Estimates, from a fitted model

For each compound: ML-estimated elastic constant C44 [GPa]; ML-estimated coefficient of linear thermal expansion [ppm/°C]
Zr₀.₂Sn₀.₈Br₂.₈₇: 8.5 28
Ru₂Al: 107 9
Im-3m SeF6: 2.11 36
InAsO₄: 51 6.2
LuMn₄Zn₈: 60 17
LiZrAg: 34.7 16
K₂MnBr₄: 6.2 31
GaRu3: 107 10
CsAs₃: 6.0 29
Mo₃Sb₄.₅₂Te₂.₄₈: 72 11
LaCuS₀.₈Se₀.₂O: 42.0 14
BaNi₂Ge₂: 30.5 13
SrClO₃: 15.1 36
ZrAl₅Cu₀.₀₂Ni₁.₉₈: 94 12
Ti1.33Ni0.67: 49.1 11
Ga2As2P2O11: 19.9 16
YNi₂B₂H: 85 10
Fm-3m CrAlNi: 94 13
Cu₀.₆Au₀.₄: 66 16
TiB12: 263 6.5
HfO: 139 7.5
ZrSc: 38.6 8
EuTi₀.₇₈Nb₀.₂₂O₃: 98 9
NbC₀.₉₁₁₄N₀.₀₁₈₆: 187 7.4